Estimates, from a fitted model

For each compound: ML-estimated bandgap [electronvolts]; ML-estimated thermal conductivity [W/m·K]
Fe2Ge3Co3O12 is 2.2 4.84
K1.8Ni0.2Hf3OF12 is 5.7 1.75
Pr2HfMgO6 is 5.3 3.03
Cs3Sb2Br7.2I1.8 is 2.4 0.288
Rb3Li(MoS4)2 is 2.2 1.22
CdSc2Te4 is 0.8 1.43
Ba0.97Sr0.03Ga2SnSe6 is 2.1 0.58
Ba0.99Cs0.01Mo6O10 is 0.68 3.85
V1.81Ho0.19O5 is 2.1 2.24
La3TbSe6 is 1.4 0.99
SrScCu0.8Cd0.2S3 is 2.1 1.58
Ga4SiOs0.04C3.96 is 2.0 8.8
La1.12Ti0.88O2.28N0.66 is 2.5 2.54
Zn0.05Cd0.95O is 2.6 5.3
VHO2 is 1.5 8.2
Ca9Bi6Te3SO30 is 3.2 1.17